Source of all values: a machine-learned model estimating the named method's output, not calculations or measurements. Some random noise has been added.

As for the Mo interstitial at the interface of Ge(001) with an overlayer of Pt5Ga3 (remark: an idealized interface), the interfacial dopant segregation energy with estimated r2SCAN comes out at about -1.94 eV.
Within the estimated r2SCAN approximation, the segregation energy per dopant atom for S on a host lattice site at the buried interface of NiGe (MnP type)-covered Si(110) (remark: an idealized interface) takes the value -2.1 eV.
For the segregation energy (negative when the best interface site is more stable than a site inside the semiconductor) for Ti2Pd (relaxed from COD 1522585) on SiGe(001) with Cl at an interstitial site at the interface (remark: an idealized interface), the estimated r2SCAN value is -2.6 eV.
When Sb at a site normally held by Ge at the interface between amorphous Ti0.8Zr0.2O2 and Ge(001) (remark: an idealized interface; a learned potential made the glass) is treated with estimated r2SCAN, the segregation energy is -0.67 eV.
The table lists the estimated r2SCAN bulk-to-interface segregation energy for C substituting for Si at the buried interface of PtGe2-covered Si(110) (remark: an idealized interface) as about -0.56 eV.
